Predictions of a model fitted to DFT (not simulated directly):

the cesium tin phosphide CsSnP3 (space group No. 10) was studied in ML-r2SCAN, where its K_0 equals 23 GPa. amorphous Si89Mg6B5 oxynitride with 42% N was studied in ML-r2SCAN (remark: a learned potential made the glass), where its total dielectric constant (electronic + ionic) equals 6.0. the calcium aluminum zinc phosphide Ca17Al6ZnP20 (space group No. 24) was studied in ML-r2SCAN, quasi-harmonic to first order, where its average linear CTE at room temperature (r2SCAN) equals 12 ×10⁻⁶ K⁻¹. Within ML-r2SCAN+U, the potassium lanthanum titanium oxide K2La2Ti3O10 (space group No. 139) is found to have an electron effective mass m* of 0.6 m_0. Sb2SeS2 (space group No. 160) was studied in ML-r2SCAN and r2SCAN+rVV10, where its ε_inf equals 18. MgNi5O8 (space group I-4m2) was studied in ML-HSE06, where its ε_inf equals 6.0. amorphous ZrO2-Al2O3-HfO2 (molar ratio 63.8:22.7:13.5) was studied in ML-r2SCAN (remark: a learned potential made the glass), where its total dielectric constant (electronic + ionic) equals 18. Within ML-r2SCAN+rVV10, Ni(111) on SrF2(110) (fluorite structure) (remark: this method failed a lab check) is found to have a work of separation W_sep of 0.5 J/m². Within ML-HSE06, the (11-20) surface of NaGeAs (space group P63mc) (from the bulk band edges) is found to have an E_vac − E_VBM of 3.8 eV. Within ML-r2SCAN+rVV10, amorphous SrO-doped WO3 (5 mol% SrO) (remark: a learned potential made the glass) is found to have an energy of formation ΔE_f of -2.3 eV/atom. C substituting for Ga (C(Ga)) in InGa7AsP7 (space group No. 3) (in the growth that favours it most) was studied in ML-r2SCAN with HSE06 band edges (remark: further charges may be stable), where its midgap formation energy equals 2.8 eV. Within ML-r2SCAN, Ac7O6(O2)5 (space group No. 12) is found to have a predicted band-gap energy of 0.1 eV. Within ML-r2SCAN with HSE06 band edges, a vacant Zn site (Va(Zn)) in magnesium beryllium zinc oxide Mg2BeZnO4 (space group No. 121) (remark: further charges may be stable) is found to have a (0/-) thermodynamic transition level above the valence band edge of 1.6 eV. the holmium nickel hydride HoNi2H6 (space group No. 136) was studied in ML-r2SCAN, where its bulk resistivity at room temperature equals 13 μΩ cm. Within ML-r2SCAN+rVV10, amorphous Al2O3-ZrO2-SiO2 (molar ratio 53.8:29.2:16.9) (remark: a learned potential made the glass) is found to have a mass per unit volume of 3.6 g cm⁻³. Within ML-r2SCAN+rVV10, the (0001) surface plane of Y5Zr2P6F2 (space group No. 183) is found to have a work function Φ of 2.7 eV. The (112) surface of NbCo2Zn (space group P4/mmm) was studied in ML-r2SCAN, where its specific surface energy equals 2.3 J/m². Within ML-r2SCAN, the (10-1) surface plane of calcium tin sulfide Ca5SnS6 (space group No. 12) is found to have an E_vac − E_VBM of 4.5 eV. Within ML-RPBE, the (001) surface of PdAu9Ta12P10 (space group Pm) is found to have a ΔE_OH* (RPBE) of 0.7 eV. the hexagonal CdSe(10-10)/rhombohedral CaSnO3(01-12) heterojunction was studied in ML-r2SCAN+rVV10 with HSE06 band edges, where its valence band step from CaSnO3 to CdSe equals 2.0 eV. R-3c InF3(10-14) on Fd-3m HfMo2(100) was studied in ML-r2SCAN+rVV10 (remark: this method failed a lab check), where its work of separation W_sep equals 3.6 J/m². amorphous W92Zr8 oxynitride with 15% N was studied in ML-r2SCAN+rVV10 (remark: a learned potential made the glass), where its Young's modulus E equals 57 GPa. Within ML-r2SCAN+rVV10, amorphous Ir38Al35Si27 oxynitride with 28% N (remark: a learned potential made the glass) is found to have a Young's modulus E of 133 GPa. the strontium vanadium sulfide Sr3VS6 (space group No. 194) was studied in ML-HSE06, where its predicted band-gap energy equals 0.0 eV. Sc2Bi intermetallic (space group No. 139) was studied in ML-r2SCAN+rVV10, where its ħω_p equals 2.6 eV. Within ML-r2SCAN with HSE06's shift, amorphous Si0.82Y0.18O0.76N0.76 (remark: a learned potential made the glass; this method failed a lab check) is found to have a predicted Tauc gap energy E_T of 4.8 eV. Within ML-r2SCAN+rVV10 with HSE06 band edges, the cubic Fe3Si(111)/triclinic In4Sn3O12(001) contact (remark: this method failed a lab check) is found to have an n-type Schottky barrier height of -0.5 eV. Within ML-r2SCAN, the (211) surface of Pd3Ge (space group Pm-3n) is found to have a H adsorption energy (r2SCAN) of -0.6 eV. Within an ML model of the study of a defect (r2SCAN, against HSE06's band edges), the Au interstitial (Au(i)) in lutetium yttrium aluminum oxide LuYAl2O6 (space group No. 11) (remark: further charges may be stable) is found to have a formation energy of the defect with the Fermi level at mid-gap, under growth conditions that favour it of 8.4 eV. Within an ML model of a dielectric-dependent hybrid + SOC, the β-AlInxLu1−xO3 (x = 0.25)/β-AlGaO3 heterojunction, pseudomorphic on β-Al0.5Ga1.5O3(−201) (remark: this method failed a lab check) is found to have a valence band step from β-AlGaO3 to β-AlIn0.25Lu0.75O3 of 0.5 eV. Within ML-r2SCAN+rVV10 with HSE06 band edges, monolayer HfSe2/Ni(111) (remark: this method failed a lab check) is found to have an n-type Schottky barrier height of 0.2 eV. Within ML-r2SCAN, the praseodymium nickel bismuth arsenide Pr4Ni6Bi3As3 (space group No. 67) is found to have a G-modulus of 42 GPa.